Surrogate-model predictions

Zn(0001) (P63/mmc)/GeSe(001) (Pnma) interface / estimated r²SCAN+rVV10 (remark: this method failed a lab check: work of separation) / ideal work of separation 0.54 J m-2
I4/mcm Hf2Si(211) on P63/mmc Co(0001) / estimated r²SCAN+rVV10 / ideal work of separation 4.15 J m-2
BaNiO3(10-10) (P63/mmc)/Cr2O3(0001) (R-3c) interface / estimated r²SCAN+rVV10 / ideal work of separation 1.21 J m-2
interface between Cd(0001) and anatase-structured TiO2(001) / estimated r²SCAN+rVV10 (remark: this method failed a lab check: a work of adhesion's change between two substrates) / ideal work of separation 0.53 J m-2